Surrogate-model predictions

| Formula | Functional | Remark | Result |
|---|---|---|---|
| YB₆(111) with a Pt(001) overlayer | ML-predicted r2SCAN+rVV10 | this method has passed no lab check, and failed one on pairs that react | work of interfacial separation per unit area 3.63 J/m² |
| LaRu₂(110) [Fd3̄m] on ScAs(100) [Fm3̄m] | ML-predicted r2SCAN+rVV10 | - | interface separation energy 2.28 J/m² |
| Pm-3m LaMg(111) on Fm-3m Al(100) | ML-predicted r2SCAN+rVV10 | - | interface separation energy 2.04 J/m² |
| Pnma HfSi(210) on P-31m CaSb2O6(10-12) | ML-predicted r2SCAN+rVV10 | this method failed a lab check: work of separation | interface separation energy 2.6 J/m² |
| GdTaO₄(001) [P2/c] on NdGaO₃(001) [Pnma] | ML-predicted r2SCAN+rVV10 | - | interface separation energy 2.12 J/m² |
| I4/mcm Fe2B(101) on Fm-3m CdO(100) | ML-predicted r2SCAN+rVV10 | this method failed a lab check: work of separation | interface separation energy 1.76 J/m² |
| Ir(110) [Fm3̄m] on TaSi₂(101̄0) [P6₄22] | ML-predicted r2SCAN+rVV10 | - | interface separation energy 6.09 J/m² |
| NbSi₂(0001) with a Ce(001) overlayer | ML-predicted r2SCAN+rVV10 | this method has passed no lab check, and failed one on pairs that react | work of interfacial separation per unit area 2.96 J/m² |
| P63/mcm Mn5Ge3(10-10) on Fm-3m Co(110) | ML-predicted r2SCAN+rVV10 | - | interface separation energy 3.59 J/m² |
| Pm-3m Pd3Sn(100) on Fm-3m BaO(100) | ML-predicted r2SCAN+rVV10 | this method failed a lab check: work of separation | interface separation energy 1.15 J/m² |
| Sn(110) [I4₁/amd] on PdAs₂(110) [Pa3̄] | ML-predicted r2SCAN+rVV10 | - | interface separation energy 1.49 J/m² |
| Ba₂ZnN₂(101) [I4/mmm] on TiO₂(110) [P4₂/mnm] | ML-predicted r2SCAN+rVV10 | - | interface separation energy 0.77 J/m² |
| TaN(101̄0) [P6̄m2] on AlB₂(101̄2) [P6/mmm] | ML-predicted r2SCAN+rVV10 | - | interface separation energy 2.97 J/m² |
| Nb₃Pt(111) [Pm3̄n] on BN(0001) [P6₃/mmc] | ML-predicted r2SCAN+rVV10 | this method failed a lab check: work of separation | interface separation energy 0.75 J/m² |
| AlSb(111)A [F4̄3m] on BN(0001) [P6₃/mmc] | ML-predicted r2SCAN+rVV10 | - | interface separation energy 0.34 J/m² |
| Pt(110) [Fm3̄m] on Pb(110) [Fm3̄m] | ML-predicted r2SCAN+rVV10 | - | interface separation energy 2.94 J/m² |
| Fm-3m TaN(100) on Fm-3m Pd(110) | ML-predicted r2SCAN+rVV10 | - | interface separation energy 3.18 J/m² |
| B-terminated ReB₂(0001) with a Tl(0001) overlayer | ML-predicted r2SCAN+rVV10 | this method has passed no lab check, and failed one on pairs that react | work of interfacial separation per unit area 1.01 J/m² |
| Y₂BiO₂(001) [I4/mmm] on ZrSe₃(001) [P2₁/m] | ML-predicted r2SCAN+rVV10 | this method failed a lab check: work of separation | interface separation energy 2.32 J/m² |
| SrZn₂As₂(101̄1) [P3̄m1] on Sr₂ZnN₂(110) [I4/mmm] | ML-predicted r2SCAN+rVV10 | - | interface separation energy 0.85 J/m² |
| PdSb₂(110) [Pa3̄] on Y₂C(0001) [R3̄m] | ML-predicted r2SCAN+rVV10 | - | interface separation energy 2.62 J/m² |
| TiPtSn(110) [F4̄3m] on HfO₂(100) [P4₂/nmc] | ML-predicted r2SCAN+rVV10 | - | interface separation energy 1.93 J/m² |
| Na(110) on PtSi(011) (MnP structure) | ML-predicted r2SCAN+rVV10 | this method has passed no lab check, and failed one on pairs that react | work of interfacial separation per unit area 1.6 J/m² |
| Ti(0001) [P6₃/mmc] on V₃Ge(111) [Pm3̄n] | ML-predicted r2SCAN+rVV10 | - | interface separation energy 4.38 J/m² |
| RuSi(100) [P2₁3] on AlP(100) [F4̄3m] | ML-predicted r2SCAN+rVV10 | - | interface separation energy 2.68 J/m² |
| Pm-3n V3Sb(110) on Fm-3m Mg2Sn(110) | ML-predicted r2SCAN+rVV10 | this method failed a lab check: work of separation | interface separation energy 2.73 J/m² |
| P-3m1 BaMg2P2(0001) on P-3m1 BaMg2Sb2(0001) | ML-predicted r2SCAN+rVV10 | - | interface separation energy 0.86 J/m² |
| LaCu₂(101̄1) [P6/mmm] on AlAs(111)A [F4̄3m] | ML-predicted r2SCAN+rVV10 | this method failed a lab check: work of separation | interface separation energy 1.69 J/m² |
| ZrTe(101̄0) [P6̄m2] on PdS₂(001) [Pbca] | ML-predicted r2SCAN+rVV10 | this method failed a lab check: work of separation | interface separation energy 0.4 J/m² |
| P4/mmm MnPt(001) on Fd-3m TiW(111) [bcc (111)] | ML-predicted r2SCAN+rVV10 | - | interface separation energy 4.67 J/m² |
| Ru(101̄0) [P6₃/mmc] on ZrSi(111) [Cmcm] | ML-predicted r2SCAN+rVV10 | - | interface separation energy 4.38 J/m² |
| Cu(110) [Fm3̄m] on MoP(101̄1) [P6̄m2] | ML-predicted r2SCAN+rVV10 | - | interface separation energy 3.31 J/m² |